Within ML-r2SCAN+rVV10, BL Nb3IrS8 (remark: this method failed a lab check) is found to have a work of adhesion (Wad) of 0.354 J m-2. GaAs0.6875P0.3125/GaAs0.8125Sb0.1875 on Ge(001) was studied in ML-HSE06 + spin-orbit coupling (remark: this method failed a lab check), where its VBO (first layer relative to the second layer) equals -0.34 eV. amorphous Si–Sc–O–N (26.5 at.% Si, 10.3 at.% Sc, 52.4 at.% O and 10.7 at.% N) was studied in an ML model of a learned potential, where its mass density equals 2.74 g/cm3. The (001) surface of ScNi2Ge2 (space group I4/mmm) was studied in ML-RPBE, where its RPBE ΔE_ads(*C) equals 2.64 eV. Within ML-r2SCAN, Ba5Al4Ge2O7 (space group P-31c) is found to have a ΔHf of -2.44 eV atom⁻¹. the AlSb0.75As0.25/GaP heterojunction, pseudomorphic on GaSb(001) was studied in ML-HSE06 + spin-orbit coupling (remark: this method failed a lab check), where its VBO (first layer relative to the second layer) equals -0.09 eV. A neutral N vacancy defect (v_N) in CoHf6N4 (space group Cmcm) (in the nitrogen-rich limit) was studied in ML-PBEsol, where its formation energy equals 3.67 eV. Within ML-r2SCAN, a neutral Ga vacancy defect (v_Ga) in Pr4Ga7Ni5Hg2 (space group Fm-3m) (in the gallium-rich limit) is found to have a formation energy of 1.62 eV. Within ML-r2SCAN+rVV10 with HSE06 band edges, Pnma MgB4(001) on R-3m RbNdS2(0001) (remark: 4f levels left out) is found to have a VBO (film relative to the substrate) of 0.25 eV. Within ML-r2SCAN with HSE06 band edges, Hf2Au on a Ge (100) substrate (remark: this method failed a lab check) is found to have a φBn of 0.41 eV. Within ML-r2SCAN+rVV10, SrLaCuTeS2 (space group Cmcm) is found to have a hole eff. mass of 0.81 mₑ. Within ML-RPBE, a (0001)-oriented surface of Li2PtAl2 (space group R-3m) is found to have a RPBE-calculated adsorption energy E_ads for CH3 of 0.70 eV. Within ML-r2SCAN+U, a (100)-oriented surface of MgMnO3 (space group Pm-3m) (from the bulk band edges) is found to have an ionization potential (IP) of 6.36 eV. Within ML-r2SCAN+rVV10, a (010)-oriented surface of Sb3AsO6 (space group Pc) is found to have an ionization potential (IP) of 5.89 eV. Mg3HfIr4 (space group P4/mmm) was studied in ML-PBEsol, where its ΔHf equals -0.54 eV atom⁻¹. Within ML-r2SCAN, germanium in copper at 900 K is found to have a segregation free energy at grain boundaries (ΔF_seg) of -0.37 eV. P vacancy migration in KP3 (space group R3) (ion charge: 2, path: the easiest) was studied in ML-HSE06 on a learned potential's paths, where its activation energy for migration equals 0.48 eV. Within ML-r2SCAN+U, Be3V2S8 (space group Cmc2_1) (remark: without LO-TO splitting) is found to have a highest phonon wavenumber at q = 0 (without LO–TO splitting) of 634 cm⁻¹. Within ML-r2SCAN+rVV10, amorphous Sn48Mg27Zr25 oxide (remark: a learned potential made the glass) is found to have a mass density of 5.59 g/cm3. Y4BiGa2 (space group I-42d) was studied in ML-r2SCAN, where its ΔHf equals -0.77 eV atom⁻¹. amorphous SiO2/HfO2 with an oxide layer of 75% Bi and 25% Pr was studied in ML-r2SCAN (remark: a learned potential made the glass; this method failed a lab check; the HfO2 is largely crystalline), where its threshold voltage shift equals -0.698 V. bilayer CaB2O2H10 was studied in ML-r2SCAN+rVV10 (remark: this method failed a lab check), where its work of adhesion (Wad) equals 0.304 J m-2. Within ML-r2SCAN, ZnZrO3 (space group Pc) is found to have an estimated energy gap of 3.77 eV. tetragonal MnGa (001) on top of tetragonal Cu2ZnGeS4 (001) was studied in ML-r2SCAN+rVV10 with HSE06 band edges (remark: this method failed a lab check), where its φBn equals 0.79 eV. TlInTe2 (space group P6_3mc) was studied in ML-r2SCAN+rVV10 (remark: without LO-TO splitting), where its highest phonon wavenumber at q = 0 (without LO–TO splitting) equals 170 cm⁻¹. amorphous Si52Ca48 oxynitride with 32% N was studied in ML-r2SCAN+rVV10 (remark: a learned potential made the glass), where its E-modulus equals 97 GPa. Within ML-r2SCAN+rVV10, 1L WS2 on a NbN (100) electrode is found to have an unrelaxed W_sep of 1.01 J m-2. Within ML-r2SCAN+rVV10 with HSE06 band edges, 1L MoSi2N4 on a Td-MoTe2 electrode (remark: this method failed a lab check) is found to have a φBn of 1.03 eV. Within ML-r2SCAN, BaNiO2 (space group P3_121) is found to have an ε(0) of 14.5. Zr6GaSb2 (space group P-62m) was studied in ML-r2SCAN, where its Drude plasma frequency equals 2.03 eV. Within ML-r2SCAN, LaNbO4 (space group C2/c) (remark: without LO-TO splitting) is found to have a highest phonon wavenumber at q = 0 (without LO–TO splitting) of 806 cm⁻¹. Within ML-r2SCAN, SrSnCl4 (space group P2/m) is found to have a K0 of 14.6 GPa.